Estimates, from a fitted model

ML-estimated lattice thermal conductivity [W/(m K)]
SO = 4.10
AlRu₂W = 9.0
CrCuTe₂ = 1.30
CuGeTe₃ = 1.94
Ba₅Al₂Sb₆ = 0.79
Eu₀.₉₃₁Ce₀.₀₄₉Pd₄Sb₁₂.₀₈ = 1.33
DyBi₅GeTe₇Se₃ = 0.52
FeB₃.₉Ge₀.₁ (Pnnm, no. 58) = 23.2